Surrogate-model predictions for materials that may not exist (not first-principles results):

When GdCd7Zn8SbTe7Se8 [R3m] is calculated with ML-r2SCAN+rVV10, the predicted energy band gap is 0.9 eV. When CaBi6S4 [P-3m1] is calculated with ML-DFT (r2SCAN), the plasma frequency is 1.3 eV. When a S-for-Cl substitution (S_Cl) in beryllium chloride [Ibam] is calculated with ML-DD-RSH-CAM (remark: further charges may be stable), the ε(+/0) − Ev is 2.6 eV. We ran ML-r2SCAN+rVV10 on the Te (10-10)/4H SiC (0001)A interface (remark: this method failed a lab check) and found that its ideal work of separation is 2.3 J/m². We ran ML-r2SCAN with HSE06's shift on amorphous Ge18Te43Se39 (remark: a learned potential made the glass; this method failed a lab check) and found that its predicted band gap energy by the Tauc method is 1.0 eV. When CsLiPbF6 [P312] is calculated with ML-DFT (r2SCAN), the conduction-band effective mass is 1.3 m₀. When BiB2O4Cl [C2/c] is calculated with ML-DFT (r2SCAN), the optical permittivity ε_opt is 3.8. When amorphous Ge37O12H51 (1.844 g/cm3) is calculated with ML-DFT (r2SCAN) (remark: a learned potential made the glass), the static dielectric constant is 10. We ran ML-r2SCAN+rVV10 on Cu3TeS [P1] and found that its plasma frequency is 2.7 eV. When magnesium ferrite [R-3m] is calculated with ML-r2SCAN+U, the εs is 12. When zinc chloride [Fdd2] is calculated with ML-PBEsol+U, the optical permittivity ε_opt is 3.0. When TiGaSi [Cmcm] is calculated with ML-DFT (r2SCAN) (remark: without LO-TO splitting), the highest phonon wavenumber at q = 0 (without LO–TO splitting) is 372 cm-1. When a neutral O vacancy in ZrCuO3 [R-3c] (O-rich) is calculated with ML-hybrid DFT (HSE06), the energy of formation is 3.4 eV. When the interface of In0.25Al0.75N with Al0.125Ga0.875N (substrate: GaN(0001)) is calculated with ML-HSE06 + spin-orbit coupling (remark: this method failed a lab check), the valence-band offset (In0.25Al0.75N minus Al0.125Ga0.875N) is -0.1 eV. We ran ML-hybrid DFT (HSE06) on Sn2CeO4 [Pbam] and found that its predicted energy band gap is 1.6 eV. When PrIn2Sn [P4/mmm] is calculated with ML-DFT (r2SCAN), the E_form is -0.6 eV per atom.